Estimates, from a fitted model

For each compound: ML-estimated highest phonon frequency [cm⁻¹]; ML-estimated incompressibility [GPa]; ML-estimated volume per atom [Å³]; ML-estimated linear thermal expansion coefficient [10⁻⁶ K⁻¹]
Fe2.01Mn0.024Sr0.006Mo2.98O8 (P63mc) 790, 142, 11.1, 7.4
La13Sn9P2Br10 260, 47.8, 31, 18
SrLi2NIO3 (C2/m) 1300, 37.5, 16.2, 25
Zn(AlH4)2 2200, 14.5, 12.4, 18
K2Bi2Ti3O10 830, 87, 13.2, 10
Tl₃PS₃ 470, 21.0, 26, 24
cubic antiperovskite Sr₃AsN 300, 55, 26, 13
Fe₁.₀₉₁Ga₀.₂Al₁.₇₀₈O₄ 790, 204, 9.8, 5.8
Na₃Hf₂Se₅ 220, 43.5, 23, 21
Cs₂KCdHf₆Si₆ 410, 56, 24, 14
NdGa₃Al₄O₁₂ 840, 200, 9.9, 7.1
Sr₂Ru₀.₄₆Fe₀.₅₄O₄ 690, 125, 13.7, 11
NdY3Tl4O12 610, 150, 14.2, 10
Re3Pt8 190, 302, 14.8, 7.1
MnTe₃As (#148) 240, 30.5, 28, 15
Pr₂NiOsO₆ 660, 167, 12.1, 9
Na4W7O20 910, 166, 12.4, 8
CaMgGe₂O₆ 880, 107, 11.7, 9
CsCuF₃ 520, 30.2, 17.0, 22
SrHfSe₃ 240, 62, 26, 13
chalcopyrite MgGeSb₂ 280, 48.9, 30, 5.4
Li2B2Pt 990, 111, 10.8, 14
Pt₀.₇Sb₀.₃ 190, 183, 17.3, 11
La₀.₀₁Al₀.₉₉N 760, 207, 10.5, 3.9